Surrogate-model predictions

PbS(111) covered by As2Te3(001)
functional: estimated r²SCAN+rVV10
work of separation: 0.4 J m-2

YB6(110) covered by BaNbO3(110)
functional: estimated r²SCAN+rVV10
work of separation: 2.7 J m-2

Ca3PN(100) covered by PbTe(100)
functional: estimated r²SCAN+rVV10
work of separation: 1.1 J m-2

Li3Sb(110) covered by CuAu3(110)
functional: estimated r²SCAN+rVV10
remark: this method failed a lab check: work of separation
work of separation: 1.8 J m-2

NiB(111) covered by WSi2(001)
functional: estimated r²SCAN+rVV10
work of separation: 2.9 J m-2

HgCdTe2(100) [zincblende (110)] covered by ZnP2(001)
functional: estimated r²SCAN+rVV10
work of separation: 0.4 J m-2

TcP3(100) covered by Ir2P(111)
functional: estimated r²SCAN+rVV10
remark: this method failed a lab check: work of separation
work of separation: 2.9 J m-2

V(111) covered by Co2Si(001)
functional: estimated r²SCAN+rVV10
work of separation: 5.6 J m-2

SnO2(110) covered by FeNi3(110)
functional: estimated r²SCAN+rVV10
remark: this method failed a lab check: work of separation
work of separation: 1.9 J m-2

Fe(110) on TiC(001) (rock salt type)
functional: estimated r²SCAN+rVV10
remark: this method has passed no lab check, and failed one on pairs that react
work of separation: 3.6 J m-2

SrTiO3(100) covered by CdTe(110)
functional: estimated r²SCAN+rVV10
work of separation: 0.4 J m-2

Li2CN2(101) covered by YZn(110)
functional: estimated r²SCAN+rVV10
remark: this method failed a lab check: work of separation
work of separation: 0.8 J m-2